Surrogate-model predictions

Calculations on a defect pair of a substitutional Sn atom and a substitutional Cl atom in diamond (C) with estimated hybrid DFT (HSE06) yield a complex binding energy for Cl_C^0 + Sn_C^0 ⇌ (Cl_C-Sn_C)^0 (positive = bound) of 1.47 eV.

With ML-predicted hybrid DFT (HSE06), we obtain for a defect pair of a Li interstitial defect and Mg substituting for Zn in monoclinic InGaZnO4 in P2/m (ordered alloy) a complex binding energy for Mg_Zn^0 + Li_i^+ ⇌ (Mg_Zn-Li_i)^+ (positive = bound) of -0.03 eV.

Calculations on a defect pair of a Sc monovacancy and Ca substituting for Sc in cubic Sc2O3 in Ia-3 with ML-predicted hybrid DFT (HSE06) yield a complex binding energy for Ca_Sc^- + V_Sc^2+ ⇌ (Ca_Sc-V_Sc)^+ (positive = bound) of 1.18 eV.

With ML-predicted hybrid DFT (HSE06), we obtain for a defect pair of W substituting for B and Hf substituting for B in h-BN (remark: shallow levels aren't counted) a (3+/2+) thermodynamic transition level below the conduction band edge of 4.75 eV.

With estimated hybrid DFT (HSE06), we obtain for Ga-vacancy-assisted migration of Ga-site Fe in GaAs (4- charge state) a migration barrier of 2 eV.

With estimated hybrid DFT (HSE06), we obtain for a defect pair of a H interstitial defect and Mn substituting for Al in AlN a complex binding energy for Mn_Al^- + H_i^- ⇌ (Mn_Al-H_i)^2- (positive = bound) of -0.38 eV.

With ML-estimated hybrid DFT (HSE06), we obtain for a defect pair of a C interstitial defect and Al substituting for Zr in monoclinic ZrO2 in P2_1/c (remark: shallow levels aren't counted) a (-/3-) thermodynamic transition level above the valence band edge of 4.05 eV.

Calculations on diffusion of interstitial Br in GaP (1- charge state) with ML-DFT (r2SCAN) yield a migration barrier of 0.98 eV.

With surrogate hybrid DFT (HSE06), we obtain for a defect pair of a Fe interstitial defect and H substituting for C in 4H-SiC in P6_3mc (remark: shallow levels aren't counted) a (2+/+) thermodynamic transition level above the valence band edge of 0.15 eV.

Calculations on a defect pair of Y substituting for La and C substituting for O in hexagonal La2O3 in P-3m1 with ML-predicted hybrid DFT (HSE06) yield a complex binding energy for C_O^2+ + Y_La^0 ⇌ (C_O-Y_La)^2+ (positive = bound) of 0.53 eV.

With surrogate hybrid DFT (HSE06), we obtain for B on Si's site next to I on O's site in alpha-quartz SiO2 in P3221 a complex binding energy for B_Si^0 + I_O^+ ⇌ (B_Si-I_O)^+ (positive = bound) of 2.84 eV.

With ML-predicted hybrid DFT (HSE06), we obtain for a defect pair of Fe substituting for Ga and Al substituting for Ga in monoclinic Ga2O3 (remark: shallow levels aren't counted) a (+/0) thermodynamic transition level below the conduction band edge of 3.51 eV.